Approximate values from a learned model:

[ML-r²SCAN] amorphous B₀.₉₇Ti₀.₀₃O₁.₅₁₅ (remark: a learned potential made the glass): static dielectric constant = 3.71
[ML-r²SCAN] amorphous Ta₀.₈₉Al₀.₀₇La₀.₀₄O₂.₃₉ (remark: a learned potential made the glass): static dielectric constant = 17.8
[ML-r²SCAN] amorphous Ta72Zn28 oxide (remark: a learned potential made the glass): static dielectric constant = 18.1
[ML-r²SCAN] amorphous Ga₀.₆₉Ge₀.₂₃P₀.₀₈O₁.₆₉₅ (remark: a learned potential made the glass): static dielectric constant = 9.5
[ML-r²SCAN] amorphous Si49Hf43Zr8 oxide (remark: a learned potential made the glass): static dielectric constant = 9.5
[ML-r²SCAN] amorphous Hf₀.₆Zr₀.₂₉Ti₀.₁₁O₂ (remark: a learned potential made the glass): static dielectric constant = 21.3
[ML-r²SCAN] amorphous B52Al27P21 oxide (remark: a learned potential made the glass): static dielectric constant = 4.23
[ML-r²SCAN] amorphous Ge₁₄S₄₄Sb₆Te₃₆ (remark: a learned potential made the glass): static dielectric constant = 15.9
[ML-r²SCAN] amorphous Sb₁₂Se₅₈Ti₃₀ (remark: a learned potential made the glass): static dielectric constant = 25.4
[ML-r²SCAN] amorphous Si₀.₄Hf₀.₂₅Zn₀.₂₂Ge₀.₁₃O₁.₇₈ (remark: a learned potential made the glass): static dielectric constant = 8.9
[ML-r²SCAN] amorphous Si₀.₅₉Sr₀.₃₆Al₀.₀₅OxNy (N/(N+O) = 0.36) (remark: a learned potential made the glass): static dielectric constant = 9.7
[ML-r²SCAN] amorphous Ge₀.₆₉Te₀.₁₃Si₀.₁₃La₀.₀₅O₁.₉₇₅ (remark: a learned potential made the glass): static dielectric constant = 7.6
[ML-r²SCAN] amorphous As₂₉Ge₂₇S₁₆Se₂₈ (remark: a learned potential made the glass): static dielectric constant = 12.1
[ML-r²SCAN] amorphous Ti₀.₅₈Al₀.₂₁B₀.₂₁O₁.₇₉ (remark: a learned potential made the glass): static dielectric constant = 16.9
[ML-r²SCAN] amorphous Si₀.₆₇B₀.₂₄Al₀.₀₉O₁.₈₃₅ (remark: a learned potential made the glass): static dielectric constant = 3.85
[ML-r²SCAN] amorphous As45Sb36S19 (remark: a learned potential made the glass): static dielectric constant = 27.1
[ML-r²SCAN] amorphous Mg₀.₄₂Si₀.₃₃Hf₀.₂₅OxNy (N/(N+O) = 0.23) (remark: a learned potential made the glass): static dielectric constant = 11.6
[ML-r²SCAN] amorphous Si₀.₈₄Hf₀.₁₆OxNy (N/(N+O) = 0.5) (remark: a learned potential made the glass): static dielectric constant = 8.2
[ML-r²SCAN] amorphous La₀.₆₉Nb₀.₃₁O₁.₈₁ (remark: a learned potential made the glass): static dielectric constant = 24.3
[ML-r²SCAN] amorphous Sn₀.₅₃Ga₀.₂₄La₀.₂₃O₁.₇₆₅ (remark: a learned potential made the glass): static dielectric constant = 15.9
[ML-r²SCAN] amorphous Hf69Sc25Si6 oxynitride with 20% N (remark: a learned potential made the glass): static dielectric constant = 20.6
[ML-r²SCAN] amorphous La₀.₅₉Mg₀.₃₂Y₀.₀₉OxNy (N/(N+O) = 0.5) (remark: a learned potential made the glass): static dielectric constant = 25.2
[ML-r²SCAN] amorphous N39Ta32Si16P13 oxide (remark: a learned potential made the glass): static dielectric constant = 10.8
[ML-r²SCAN] amorphous Zn₀.₅₉In₀.₂₃Ge₀.₁₈O₁.₂₉₅ (remark: a learned potential made the glass): static dielectric constant = 12.8